Surrogate-model predictions

{"compound": "ceria (CeO2)", "system": "(K_{Ce}–Cr_{i}) defect complex", "method": "ML-estimated HSE06 hybrid DFT", "remark": "shallow levels aren't counted", "double acceptor level (−/2−) above E_v [eV]": 3}
{"compound": "monoclinic ZrO2", "space_group": "P2_1/c, monoclinic", "system": "(In_{Zr}–W_{Zr}) defect complex", "method": "ML-estimated HSE06 hybrid DFT", "binding energy of the complex for In_{Zr}^- + W_{Zr}^+ -> (In_{Zr}-W_{Zr})^0 (positive if bound) [eV]": 0.35}
{"compound": "hafnium oxide HfO2", "space_group": "P2_1/c, monoclinic", "system": "migration of the Re_{Hf}–Vac_{Hf} pair, monoclinic, charge state -1", "method": "surrogate r2SCAN meta-GGA", "migration barrier [eV]": 3.44}
{"compound": "sinoite (Si2N2O)", "system": "(Hf_{Si}–Ti_{Si}) defect complex", "method": "ML-predicted HSE06 hybrid DFT", "remark": "shallow levels aren't counted", "double acceptor level (−/2−) above E_v [eV]": 5.86}
{"compound": "β-Ga2O3", "space_group": "C2/m, monoclinic", "system": "(N_{O}–Fe_{i}) defect complex", "method": "estimated HSE06 hybrid DFT", "remark": "shallow levels aren't counted", "triple donor level (3+/2+) above E_v [eV]": 1.05}
{"compound": "hexagonal La2O3", "space_group": "P-3m1", "system": "Y on La's site next to interstitial Mn", "method": "ML-estimated HSE06 hybrid DFT", "remark": "shallow levels aren't counted", "transition level (4+/3+) above E_v [eV]": 1.45}
{"compound": "Ge", "space_group": "Fd-3m, cubic", "system": "Mo diffusing interstitially, diamond-cubic, charge state +3", "method": "ML-r2SCAN meta-GGA", "migration barrier [eV]": 1.39}
{"compound": "tetragonal TiSrO3", "system": "(Fe_{Ti}–Zn_{Sr}) defect complex", "method": "ML-estimated HSE06 hybrid DFT", "binding energy of the complex for Fermi level at the host's own trapped hole's level (positive if bound) [eV]": 0.28}